Machine-learning estimates, not calculations

corundum (alumina), selenium on the oxygen site paired with germanium on the aluminum site (SeO–GeAl); ML-estimated HSE06 (remark: shallow levels aren't counted); (3+/2+) charge transition level above the VBM: 0.81 eV
monoclinic hafnium oxide (space group P21/c, no. 14), cadmium on the hafnium site paired with calcium on the hafnium site (CdHf–CaHf); ML-estimated HSE06 (remark: shallow levels aren't counted); (2-/4-) charge transition level above the VBM: 2.06 eV
4H-SiC (space group P63mc), vanadium (V, which isn't a vacancy) on Si's site next to vanadium (V, which isn't a vacancy) on Si's site; ML-HSE06 (remark: shallow levels aren't counted); (1+/0) charge transition level above the VBM: 0.93 eV
α-gallium nitride, oxygen interstitial paired with iron on the gallium site (O_i–Fe_Ga); ML-estimated HSE06 (remark: shallow levels aren't counted); (1+/0) charge transition level above the VBM: 0.62 eV
β-silicon nitride, indium on the silicon site paired with hafnium on the silicon site (InSi–HfSi); ML-predicted HSE06 (remark: shallow levels aren't counted); (1-/2-) charge transition level above the VBM: 5.13 eV
rutile germanium dioxide (space group P42/mnm, no. 136), oxygen self-interstitial paired with cadmium on the germanium site (O_i–Cd_Ge); ML-estimated HSE06 (remark: shallow levels aren't counted); (1-/2-) charge transition level above the VBM: 2.06 eV
tetragonal rutile tin dioxide, zirconium on the tin site paired with gallium on the tin site (ZrSn–GaSn); ML-predicted HSE06 (remark: shallow levels aren't counted); (1+/0) charge transition level above the VBM: 0.37 eV
zinc-blende GaAs (space group F-43m), Si on As's site next to interstitial F; ML-predicted HSE06 (remark: shallow levels aren't counted); (0/2-) charge transition level above the VBM: 0.81 eV
monoclinic zirconia, nitrogen interstitial paired with lanthanum on the zirconium site (N_i–La_Zr); ML-estimated HSE06 (remark: shallow levels aren't counted); (0/2-) charge transition level above the VBM: 2.8 eV
quartz (silica) (space group P3221, no. 154), phosphorus on the oxygen site paired with carbon on the silicon site (PO–CSi); ML-HSE06 (remark: shallow levels aren't counted); (3+/2+) charge transition level above the VBM: 0.74 eV
bixbyite In2O3 (space group Ia-3), C on In's site next to P on In's site; surrogate HSE06 (remark: shallow levels aren't counted); (3+/1+) charge transition level above the VBM: 2.19 eV
magnesium oxide (space group Fm-3m, no. 225), sodium interstitial paired with indium on the magnesium site (Na_i–In_Mg); surrogate HSE06 (remark: shallow levels aren't counted); (1+/0) charge transition level above the VBM: 6.19 eV
boron nitride (space group F-43m, no. 216), missing nitrogen atom paired with lutetium on the boron site (VN–LuB); ML-estimated HSE06 (remark: shallow levels aren't counted); (1+/0) charge transition level above the VBM: 3.61 eV
beta-gallium oxide (space group C2/m, no. 12), molybdenum on the gallium site paired with hafnium on the gallium site (MoGa–HfGa); estimated HSE06 (remark: shallow levels aren't counted); (2+/1+) charge transition level above the VBM: 2.75 eV
ceria (CeO2) (space group Fm-3m, no. 225), carbon interstitial paired with fluorine on the oxygen site (C_i–F_O); surrogate HSE06 (remark: shallow levels aren't counted); (5+/3+) charge transition level above the VBM: 2.18 eV
diamond (carbon), nickel interstitial paired with a chlorine substitutional (Ni_i–Cl_C); ML-predicted HSE06 (remark: shallow levels aren't counted); (1+/0) charge transition level above the VBM: 3.3 eV
B4 zinc oxide, missing zinc atom paired with tantalum on the zinc site (VZn–TaZn); ML-HSE06 (remark: shallow levels aren't counted); (2+/1+) charge transition level above the VBM: 0.07 eV
hexagonal lanthanum oxide (space group P-3m1, no. 164), titanium on the lanthanum site paired with iron on the lanthanum site (TiLa–FeLa); ML-estimated HSE06 (remark: shallow levels aren't counted); (2+/1+) charge transition level above the VBM: 0.93 eV
HZO (space group Pc, no. 7), phosphorus on the hafnium site paired with gallium on the hafnium site (PHf–GaHf), ordered alloy; ML-estimated HSE06 (remark: shallow levels aren't counted); (0/2-) charge transition level above the VBM: 4.42 eV
zinc-blende indium phosphide, strontium on the indium site paired with gallium on the phosphorus site (SrIn–GaP); ML-HSE06 (remark: shallow levels aren't counted); (0/1-) charge transition level above the VBM: 0.98 eV
rutile titanium dioxide, sulfur on the oxygen site paired with lithium on the titanium site (SO–LiTi); ML-HSE06 (remark: shallow levels aren't counted); (1+/1-) charge transition level above the VBM: 1.64 eV